Estimates for ideal, clean interfaces

Crystal & Method & Separation work [J m⁻²] \\
\hline
Co$_2$MnAl(111) with a zinc(0001) overlayer & surrogate r2SCAN+rVV10 & 3.22 \\